# Neural-network predictions for possibly hypothetical materials

RbKPdSe2 (Imm2, #44), neutral v_Se defect, at the Se-rich extreme | ML-r²SCAN+rVV10 | defect formation enthalpy ΔH_f 2.65 eV
K2HfSe3 (C2/m, #12), neutral v_Se defect, at the Se-rich extreme | ML-r²SCAN+rVV10 | defect formation enthalpy ΔH_f 4.56 eV
ThGe2 (Cmcm, #63), neutral v_Th defect, at the Th-rich extreme | ML-r2SCAN | defect formation enthalpy ΔH_f 4.24 eV
Sr6N3HI2 (P-3m1, #164), neutral v_N defect, at the N-rich extreme | ML-r2SCAN | defect formation enthalpy ΔH_f 2.79 eV